amorphous Si56Mg22B14La8 oxide by ML-r2SCAN with HSE06's shift (remark: a learned potential made the glass; this method failed a lab check) → predicted optical band gap E_g from the Tauc plot 6.7 eV